CaAgYS3 [P21/m], N-on-S substitution, optimal growth conditions for forming the defect by ML-r²SCAN with HSE06 band edges (remark: further charges may be stable) => formation energy with Fermi level at valence band top (charge 0) 3.53 eV
MgGeN2 [Pna21], Al on Mg's site, in the growth that favours it most by ML-r²SCAN with HSE06 band edges (remark: further charges may be stable) => formation energy with Fermi level at valence band top (charge 0) 2.38 eV
Mo2SeO3 [P-6m2], O vacancy, in the growth that favours it most by ML-r²SCAN+rVV10 with HSE06 band edges (remark: further charges may be stable) => formation energy with Fermi level at valence band top (charge 0) 1.80 eV
Nd3PS3 [R3c], N on S's site, in the growth that favours it most by ML-r²SCAN+rVV10 with HSE06 band edges (remark: further charges may be stable) => formation energy with Fermi level at valence band top (charge 0) 1.97 eV
Sr2GaBSe5 [Cmc21], Si-on-B substitution, optimal growth conditions for forming the defect by ML-r²SCAN+rVV10 with HSE06 band edges (remark: further charges may be stable) => formation energy with Fermi level at valence band top (charge 0) 1.24 eV
Cu2HfTe3 [C2/m], Ni-on-Cu substitution, optimal growth conditions for forming the defect by ML-r²SCAN with HSE06 band edges (remark: further charges may be stable) => formation energy with Fermi level at valence band top (charge 0) 0.59 eV
BaP3 [C2/m], Bi-on-P substitution, optimal growth conditions for forming the defect by ML-r²SCAN+rVV10 with HSE06 band edges (remark: further charges may be stable) => formation energy with Fermi level at valence band top (charge 0) 0.54 eV
TiSn3O8 [Immm], Sb-on-Sn substitution, optimal growth conditions for forming the defect by ML-r²SCAN with HSE06 band edges (remark: further charges may be stable) => formation energy with Fermi level at valence band top (charge 0) 0.03 eV
SrBe2N2 [I4/mcm], C-on-N substitution, optimal growth conditions for forming the defect by ML-r²SCAN with HSE06 band edges (remark: further charges may be stable) => formation energy with Fermi level at valence band top (charge 0) 1.67 eV
AgHg2AlS4 [I-42m], Zn-on-Hg substitution, optimal growth conditions for forming the defect by ML-r²SCAN with HSE06 band edges (remark: further charges may be stable) => formation energy with Fermi level at valence band top (charge 0) 0.00 eV
Fr2S2 [Immm], S interstitial, optimal growth conditions for forming the defect by ML-r²SCAN+rVV10 with HSE06 band edges (remark: further charges may be stable) => formation energy with Fermi level at valence band top (charge 0) 0.77 eV
silicon (Si) [Fd-3m], H at an interstitial site, optimal growth conditions for forming the defect by ML-r²SCAN with HSE06 band edges (remark: further charges may be stable) => formation energy with Fermi level at valence band top (charge 0) 2.48 eV
ZnIn2TeS3 [P1], S on Te's site, in the growth that favours it most by ML-r²SCAN+rVV10 with HSE06 band edges (remark: further charges may be stable) => formation energy with Fermi level at valence band top (charge 0) 0.00 eV
IrF3 [R-3c], V on Ir's site, in the growth that favours it most by ML-r²SCAN with HSE06 band edges (remark: further charges may be stable) => formation energy with Fermi level at valence band top (charge 0) 0.54 eV
platinum tetrafluoride (PtF4) [Fdd2], H at an interstitial site, optimal growth conditions for forming the defect by ML-r²SCAN with HSE06 band edges (remark: further charges may be stable) => formation energy with Fermi level at valence band top (charge 0) 0.76 eV
SnTeS [P3m1], H-on-Sn substitution, optimal growth conditions for forming the defect by ML-r²SCAN+rVV10 with HSE06 band edges (remark: further charges may be stable) => formation energy with Fermi level at valence band top (charge 0) 1.63 eV
BeZnSi2P4 [I-4], Ga on Si's site, in the growth that favours it most by ML-r²SCAN with HSE06 band edges (remark: further charges may be stable) => formation energy with Fermi level at valence band top (charge 0) 1.13 eV
NaGeB6 [Cmcm], interstitial Li, in the growth that favours it most by ML-r²SCAN with HSE06 band edges (remark: further charges may be stable) => formation energy with Fermi level at valence band top (charge 0) 2.18 eV
Zn2TeSe [P-4m2], Ni-on-Zn substitution, optimal growth conditions for forming the defect by ML-r²SCAN+rVV10 with HSE06 band edges (remark: further charges may be stable) => formation energy with Fermi level at valence band top (charge 0) 0.56 eV
GeB2 [Pbam], Be on B's site, in the growth that favours it most by ML-r²SCAN+rVV10 with HSE06 band edges (remark: further charges may be stable) => formation energy with Fermi level at valence band top (charge 0) 1.36 eV
As2Se3 [P21/c], Ge on As's site, in the growth that favours it most by ML-r²SCAN+rVV10 with HSE06 band edges (remark: further charges may be stable) => formation energy with Fermi level at valence band top (charge 0) 0.99 eV
yttrium molybdate (Y2Mo3O12) [Pba2], P-on-O substitution, optimal growth conditions for forming the defect by ML-r²SCAN with HSE06 band edges (remark: further charges may be stable) => formation energy with Fermi level at valence band top (charge 0) 4.80 eV
Ba4Ga2O7 [P21/c], N-on-O substitution, optimal growth conditions for forming the defect by ML-r²SCAN with HSE06 band edges (remark: further charges may be stable) => formation energy with Fermi level at valence band top (charge 0) 1.91 eV
CsLi2As [I41/amd], As monovacancy, optimal growth conditions for forming the defect by ML-r²SCAN with HSE06 band edges (remark: further charges may be stable) => formation energy with Fermi level at valence band top (charge 0) 1.33 eV